Surrogate-model predictions (not simulated directly).

| compound | functional | interface dipole [eV] |
|---|---|---|
| cubic SrSe(100)/trigonal BaMg2As2(0001) interface, coincidence cell 2 | ML-r2SCAN+rVV10 | -0.59 |